ML-r2SCAN predicts that the (051) surface of Mo2Ir3B5 (Imm2) has a surface formation energy of 2.78 J/m^2.
ML-r2SCAN+rVV10 predicts that Ba<sub>4</sub>CuNi<sub>2</sub>Zn (P-6m2) has a predicted E<sub>gap</sub> of 0.00 eV.
ML-r2SCAN gives AgS<sub>6</sub>Ta<sub>3</sub> (P6<sub>3</sub>/mcm) a formation energy from the elements of -1.11 eV/atom.
ML-r2SCAN predicts that the interface between Zn<sub>3</sub>Ru and a-SiO<sub>2</sub> (remark: a learned potential made the glass; this method failed a lab check) has an effective work function of 3.82 eV.
ML-r2SCAN+rVV10 gives a trigonal CaMg<sub>2</sub>Sb<sub>2</sub> (0001)/monoclinic Co<sub>2</sub>Al<sub>9</sub> (101) junction (remark: this method failed a lab check) an interfacial work of separation of 1.50 J/m^2.
ML-r2SCAN predicts that Ga<sub>3</sub>Mo<sub>8</sub>N<sub>4</sub>Sn (R-3m) has an intrinsic resistivity at 300 K of 85 uOhm cm.
ML-r2SCAN+rVV10 gives glassy SiO<sub>2</sub>–La<sub>2</sub>O<sub>3</sub>–Bi<sub>2</sub>O<sub>3</sub> (65.8 mol% SiO<sub>2</sub>, 25.5 mol% La<sub>2</sub>O<sub>3</sub>, 8.7 mol% Bi<sub>2</sub>O<sub>3</sub>) (remark: a learned potential made the glass) a Young's modulus of 70 GPa.
ML-HSE06 predicts that the (103) face of barium hexafluorohafnate (BaHfF<sub>6</sub>) (Cmme) (from the bulk band edges) has an ionization potential of 10.47 eV.
ML-HSE06 with spin–orbit coupling gives an InGaAs (In content 81.25%)/GaAsSb (Sb content 56.25%) heterostructure on InP(001) (remark: this method failed a lab check) a valence-band offset (In<sub>0.8125</sub>Ga<sub>0.1875</sub>As minus GaAs<sub>0.4375</sub>Sb<sub>0.5625</sub>) of -0.34 eV.
ML-HSE06 gives Hg<sub>4</sub>Mo<sub>3</sub>S<sub>24</sub>W<sub>9</sub> (P-1) a predicted E<sub>gap</sub> of 1.38 eV.
ML-HSE06 predicts that amorphous Ta68Sc17Si15 oxide (remark: a learned potential made the glass) has a predicted band gap including tail states of 4.78 eV.
ML-r2SCAN gives Hf<sub>2</sub>Pd<sub>4</sub>Si<sub>2</sub>Te (F-43m) a formation energy from the elements of -0.64 eV/atom.